Calculated results with some random noise added

Q: What does approximate hybrid DFT (HSE06) give for a calcium divacancy in CaF2 (Fm-3m) (remark: v_Ca–v_Ca(-4) may not be converged)?
A: The complex binding energy for n-type limit, E_F = E_c (energy released on pairing) is -1.8 eV.

Q: What does approximate hybrid DFT (HSE06) give for Ga on Al's site next to interstitial H in alpha-Al2O3 (R-3c) (remark: Ga_Al–H_i(-3) has rearranged away from the named sites; some electrons of Ga_Al–H_i(-3) may be the host's own; some electrons of Ga_Al(-2) may be the host's own)?
A: The complex binding energy for Ga_Al (q = -2) + H_i (q = -1) ⇌ (Ga_Al-H_i) (q = -3) (energy released on pairing) is -0.12 eV.

Task: estimate the approximate hybrid DFT (HSE06) result for a pair made of Hf-site W and Hf-site Y in HfZrO4 (Pc) (ordered alloy structure).
Answer: complex binding energy for W_Hf (q = 0) + Y_Hf (q = -1) ⇌ (W_Hf-Y_Hf) (q = -1) (energy released on pairing) 0.46 eV

Q: What does approximate hybrid DFT (HSE06) give for a pair made of Hf-site La and antisite Si on the Hf sublattice in zircon-type HfSiO4?
A: The complex binding energy for La_Hf (q = -1) + Si_Hf (q = -2) ⇌ (La_Hf-Si_Hf) (q = -3) (energy released on pairing) is -0.11 eV.

Task: estimate the approximate hybrid DFT (HSE06) result for a pair made of O-site N and Ga-site Sn in InGaZnO4 (P2/m) (ordered alloy structure).
Answer: complex binding energy for N_O (q = 0) + Sn_Ga (q = +1) ⇌ (N_O-Sn_Ga) (q = +1) (energy released on pairing) -0.25 eV

Q: What does approximate hybrid DFT (HSE06) give for a pair made of a substitutional Te dopant and a substitutional Zn dopant in diamond cubic Si (Fd-3m)?
A: The complex binding energy for Te_Si (q = +2) + Zn_Si (q = -1) ⇌ (Te_Si-Zn_Si) (q = +1) (energy released on pairing) is 1.41 eV.

Task: estimate the approximate hybrid DFT (HSE06) result for Zr on Ga's site next to a vacancy of Ga in beta-Ga2O3 (C2/m) (remark: Zr_Ga–v_Ga can rearrange into a lower defect; v_Ga can rearrange into a lower defect).
Answer: complex binding energy for Zr_Ga (q = +1) + V_Ga (q = -1) ⇌ (Zr_Ga-V_Ga) (q = 0) (energy released on pairing) 0.35 eV

Q: What does approximate hybrid DFT (HSE06) give for a pair made of a substitutional Sb dopant and a substitutional Si dopant in diamond-cubic Ge?
A: The complex binding energy for neutral pair from neutral constituents (energy released on pairing) is 0.02 eV.

Q: What does approximate hybrid DFT (HSE06) give for a pair made of In-site Zn and interstitial H in bixbyite In2O3?
A: The complex binding energy for Zn_In (q = 0) + H_i (q = +1) ⇌ (Zn_In-H_i) (q = +1) (energy released on pairing) is 0.76 eV.

Task: estimate the approximate hybrid DFT (HSE06) result for Mg on Si's site next to N on C's site in 4H-SiC (P63mc).
Answer: complex binding energy for Mg_Si (q = -2) + N_C (q = +1) ⇌ (Mg_Si-N_C) (q = -1) (energy released on pairing) 2.08 eV

Q: What does approximate hybrid DFT (HSE06) give for a pair made of Sc-site Al and Sc-site Mg in bixbyite Sc2O3?
A: The complex binding energy for Al_Sc (q = 0) + Mg_Sc (q = 0) ⇌ (Al_Sc-Mg_Sc) (q = 0) (energy released on pairing) is 0.13 eV.

Task: estimate the approximate hybrid DFT (HSE06) result for a pair made of Hf-site Sn and Hf-site W in baddeleyite-type HfO2.
Answer: complex binding energy for neutral pair from neutral constituents (energy released on pairing) -0.28 eV

Task: estimate the approximate hybrid DFT (HSE06) result for a pair made of Zr-site Nb and interstitial H in monoclinic ZrO2 (P21/c).
Answer: complex binding energy for E_F = E_v + E_g/2 (energy released on pairing) 0.02 eV

Task: estimate the approximate hybrid DFT (HSE06) result for a vacancy of Zn next to interstitial H in wurtzite ZnO (P63mc).
Answer: complex binding energy for V_Zn (q = -2) + H_i (q = +1) ⇌ (V_Zn-H_i) (q = -1) (energy released on pairing) 2.86 eV

Q: What does approximate hybrid DFT (HSE06) give for Cl on S's site next to a vacancy of S in zinc-blende ZnS (F-43m)?
A: The complex binding energy for Cl_S (q = +1) + V_S (q = +2) ⇌ (Cl_S-V_S) (q = +3) (energy released on pairing) is -0.45 eV.

Q: What does approximate hybrid DFT (HSE06) give for N on Se's site next to P on Se's site in 2H-WSe2 (P63/mmc)?
A: The complex binding energy for N_Se (q = 0) + P_Se (q = -1) ⇌ (N_Se-P_Se) (q = -1) (energy released on pairing) is -0.12 eV.

Task: estimate the approximate hybrid DFT (HSE06) result for C on S's site next to P on S's site in 2H-MoS2 (P63/mmc).
Answer: complex binding energy for C_S (q = 0) + P_S (q = -1) ⇌ (C_S-P_S) (q = -1) (energy released on pairing) 1.09 eV

Q: What does approximate hybrid DFT (HSE06) give for a pair made of As-site C and As-site Si in ZB GaAs?
A: The complex binding energy for C_As (q = -1) + Si_As (q = -1) ⇌ (C_As-Si_As) (q = -2) (energy released on pairing) is -0.02 eV.

Task: estimate the approximate hybrid DFT (HSE06) result for Al on Sn's site next to Al on Sn's site in rutile SnO2 (P42/mnm).
Answer: complex binding energy for Al_Sn (q = -1) + Al_Sn (q = -1) ⇌ (Al_Sn-Al_Sn) (q = -2) (energy released on pairing) -0.66 eV

Task: estimate the approximate hybrid DFT (HSE06) result for a pair made of Al-site Mg and Al-site Mg in wurtzite AlN (P63mc).
Answer: complex binding energy for Mg_Al (q = -1) + Mg_Al (q = 0) ⇌ (Mg_Al-Mg_Al) (q = -1) (energy released on pairing) 0.26 eV

Q: What does approximate hybrid DFT (HSE06) give for a pair made of Ga-site C and Ga-site Fe in wurtzite GaN?
A: The complex binding energy for E_F = E_v + E_g/2 (energy released on pairing) is 0.23 eV.

Task: estimate the approximate hybrid DFT (HSE06) result for Sr on La's site next to interstitial H in rhombohedral LaAlO3 (R-3c).
Answer: complex binding energy for Sr_La (q = 0) + H_i (q = +1) ⇌ (Sr_La-H_i) (q = +1) (energy released on pairing) 0.04 eV

Q: What does approximate hybrid DFT (HSE06) give for B on Be's site next to F on O's site in wurtzite BeO (P63mc) (remark: B_Be–F_O can rearrange into a lower defect)?
A: The complex binding energy for B_Be (q = -1) + F_O (q = -1) ⇌ (B_Be-F_O) (q = -2) (energy released on pairing) is 1.62 eV.

Q: What does approximate hybrid DFT (HSE06) give for a pair made of a substitutional N dopant and a substitutional N dopant in diamond (C)?
A: The complex binding energy for neutral pair from neutral constituents (energy released on pairing) is 3.79 eV.